# Estimates from a network trained on simulations for possibly hypothetical materials (not simulated directly)

In0.3125Al0.6875P/In0.25Ga0.75As on GaAs(001); ML-HSE06 + spin-orbit coupling (remark: this method failed a lab check); valence-band offset (In0.3125Al0.6875P minus In0.25Ga0.75As) -0.91 eV
junction between GaAs0.25P0.5Sb0.25 and Al0.125Ga0.875As, strained to In0.125Ga0.875As (110); ML-HSE06 + spin-orbit coupling (remark: this method failed a lab check); valence-band offset (GaAs0.25P0.5Sb0.25 minus Al0.125Ga0.875As) 0.17 eV